Machine-learning estimates, not calculations

| compound | space group | system | functional | remark | result |
|---|---|---|---|---|---|
| hexagonal lanthana | P-3m1 | gallium–fluorine complex (Ga_La–F_i) | ML-estimated hybrid DFT (HSE06) | shallow levels aren't counted | trap level Et − Ev (0/+) 0.74 eV |
| zinc-blende SiGe | F-43m | Ag on Si's site next to B on Si's site, an ordered alloy | ML-hybrid DFT (HSE06) | shallow levels aren't counted | trap level Et − Ev (3-/2-) 1.07 eV |
| rhombohedral LAO | - | indium–indium complex (In_La–In_La) | ML-hybrid DFT (HSE06) | shallow levels aren't counted | trap level Et − Ev (0/+) 0.22 eV |
| MgO | Fm-3m | As on O's site next to interstitial Cu | surrogate hybrid DFT (HSE06) | shallow levels aren't counted | trap level Et − Ev (3+/4+) 0.6 eV |
| diamond (carbon) | - | lithium in an interstitial position next to vanadium in an interstitial position | ML-predicted hybrid DFT (HSE06) | shallow levels aren't counted | trap level Et − Ev (2+/3+) 0.81 eV |
| zincblende gallium phosphide | F-43m | arsenic–lithium complex (As_Ga–Li_Ga) | ML-hybrid DFT (HSE06) | shallow levels aren't counted | trap level Et − Ev (0/+) 0.01 eV |
| rutile GeO2 | P42/mnm | Ga on Ge's site next to Hf on Ge's site | ML-hybrid DFT (HSE06) | shallow levels aren't counted | trap level Et − Ev (-/0) 0.3 eV |
| monoclinic hafnia | - | scandium–manganese complex (Sc_Hf–Mn_i) | ML-estimated hybrid DFT (HSE06) | shallow levels aren't counted | trap level Et − Ev (0/+) 3.05 eV |
| sinoite (disilicon dinitride oxide) | - | indium–lithium complex (In_Si–Li_Si) | estimated hybrid DFT (HSE06) | shallow levels aren't counted | trap level Et − Ev (3-/2-) 3.29 eV |
| β-gallium(III) oxide | - | arsenic–germanium complex (As_O–Ge_Ga) | ML-estimated hybrid DFT (HSE06) | shallow levels aren't counted | trap level Et − Ev (0/+) 2.05 eV |
| α-aluminum oxide | R-3c | beryllium–copper complex (Be_Al–Cu_i) | ML-estimated hybrid DFT (HSE06) | shallow levels aren't counted | trap level Et − Ev (2-/0) 7.64 eV |
| diamond cubic silicon | - | phosphorus–chromium complex (P_Si–Cr_i) | ML-predicted hybrid DFT (HSE06) | shallow levels aren't counted | trap level Et − Ev (0/+) 1.11 eV |
| alpha-quartz silica | P3_221 | fluorine–lithium complex (F_i–Li_i) | estimated hybrid DFT (HSE06) | shallow levels aren't counted | trap level Et − Ev (2-/0) 7.61 eV |
| B4 zinc oxide | - | lanthanum–beryllium complex (La_Zn–Be_i) | ML-hybrid DFT (HSE06) | shallow levels aren't counted | trap level Et − Ev (+/3+) 2.27 eV |
| wurtzite beryllium oxide | P6_3mc | sodium–zirconium complex (Na_Be–Zr_Be) | ML-hybrid DFT (HSE06) | shallow levels aren't counted | trap level Et − Ev (3-/-) 9.2 eV |
| rutile tin dioxide | P4_2/mnm | zirconium–zirconium complex (Zr_Sn–Zr_Sn) | ML-predicted hybrid DFT (HSE06) | shallow levels aren't counted | trap level Et − Ev (0/+) 0.37 eV |
| c-indium(III) oxide | - | gallium–sodium complex (Ga_In–Na_In) | estimated hybrid DFT (HSE06) | shallow levels aren't counted | trap level Et − Ev (-/0) 0.88 eV |
| monoclinic zirconium dioxide | P2_1/c | carbon–yttrium complex (C_Zr–Y_Zr) | estimated hybrid DFT (HSE06) | shallow levels aren't counted | trap level Et − Ev (+/2+) 0.54 eV |
| zincblende gallium arsenide | - | antimony–iron complex (Sb_Ga–Fe_i) | ML-predicted hybrid DFT (HSE06) | shallow levels aren't counted | trap level Et − Ev (2+/3+) 0.06 eV |
| anatase TiO2 | I41/amd | Si on O's site next to a vacancy of O | surrogate hybrid DFT (HSE06) | shallow levels aren't counted | trap level Et − Ev (2+/6+) 2.79 eV |
| molybdenite (molybdenum disulphide) | P6_3/mmc | chlorine–fluorine complex (Cl_i–F_i) | ML-hybrid DFT (HSE06) | shallow levels aren't counted | trap level Et − Ev (-/0) 1.26 eV |
| cubic gallium antimonide | - | selenium–silicon complex (Se_Sb–Si_Ga) | estimated hybrid DFT (HSE06) | shallow levels aren't counted | trap level Et − Ev (0/2+) 0.5 eV |
| zincblende indium phosphide | - | fluorine–iron complex (F_i–Fe_i) | estimated hybrid DFT (HSE06) | shallow levels aren't counted | trap level Et − Ev (-/0) 1.3 eV |
| beta-silicon carbide | - | vacancy–copper complex (Va_Si–Cu_i) | ML-predicted hybrid DFT (HSE06) | shallow levels aren't counted | trap level Et − Ev (-/0) 1.84 eV |